Machine-learning estimates for real and hypothetical materials (not calculations).

Calculations on Ge2B4O15 (C222) with ML-r²SCAN yield an optical dielectric constant calculated with r2SCAN of 2.55.
With ML-GGA-PBEsol, we obtain for In6Ti3Zr6O13 (P2/m) a modulus of elasticity in shear of 47.8 GPa.
With ML-r²SCAN+rVV10 with HSE06 band edges, we obtain for WP2(010) deposited on P2O5(100) (remark: this method failed a lab check) an n-type Schottky barrier height of 1.55 eV.
Calculations on Ba2Pt7CuP3 (P4_2/mmc) with ML-r²SCAN yield a free-carrier plasma frequency of 3.15 eV.
With ML-r²SCAN, we obtain for Sr2Mg2Ga (C2/c) a compression modulus of 27.4 GPa.
With ML-r²SCAN+rVV10, we obtain for the IrSCl bilayer (remark: this method failed a lab check) a W_sep of 0.289 J/m2.
Calculations on a Si vacancy (V(Si)) in Sb2SiS6 (P-1) (at the defect's most favorable μ limit) with ML-r²SCAN+rVV10 with HSE06 band edges (remark: further charges may be stable) yield a defect formation energy E^f for a mid-gap Fermi level of 1.22 eV.
Calculations on Ag16InAl15Se32 (I-4) with ML-r²SCAN, quasi-harmonic to first order yield an α_V/3 at 300 K (r2SCAN) of 5.7 10⁻⁶/K.
With ML-r²SCAN, we obtain for a dilute B impurity in Pd (Im-3m) a solution enthalpy referenced to the pure solute element of -0.36 eV.
Calculations on Ga3Fe15Co5Si (Cm) with ML-r²SCAN yield a modulus of elasticity in shear of 80 GPa.
Calculations on the (100) DyNiIn2 surface (Cmcm) with ML-RPBE yield an oxygen adsorption energy calculated with the RPBE functional of -2.07 eV.
Calculations on a-Si0.47W0.29Zn0.14La0.1Ox with ML-r²SCAN+rVV10 (remark: a learned potential made the glass) yield a density ρ of 4.28 g cm⁻³.
With ML-r²SCAN+rVV10, we obtain for amorphous Hf89Mg11 oxide (remark: a learned potential made the glass) an energy of formation of -3.67 eV/atom.
Calculations on Ag2GeS3(110) with an IrGe(001) overlayer, lattice match 3 with ML-r²SCAN+rVV10 (remark: this method failed a lab check) yield an ideal work of separation of 1.38 J/m2.
With ML-r²SCAN+rVV10, we obtain for amorphous Hf62Ta38 oxide (remark: a learned potential made the glass) an energy of formation of -3.45 eV/atom.
With ML-r²SCAN, we obtain for Y2Cu2Te3 (R-3m) a predicted bandgap of 0.00 eV.